- monoclinic Ba5Sb2O2 (Cc): ML-HSE06 estimated band gap 1.77 eV